ML-r²SCAN with HSE06 band edges gives aluminum nitride (0001̄) with a tantalum digermanide overlayer (remark: this method failed a lab check) an electron barrier height of 2.50 eV.
ML-HSE06 gives Be2GeCuP4 [I-4] a predicted energy gap of 0.00 eV.
ML-r²SCAN+rVV10 with HSE06 band edges predicts that the interface between thallium(0001) and strontium stannate (001) (orthorhombic perovskite type) has an electron barrier height of 0.29 eV.
an ML model of a dielectric-dependent hybrid+SOC gives the β-Ga₁.₂₅Al₀.₇₅O₃/β-Al₁.₂₅In₀.₅Ga₀.₂₅O₃ interface on a (010) β-AlGaO₃ substrate (remark: this method failed a lab check) a VBO (first layer relative to the second layer) of 0.11 eV.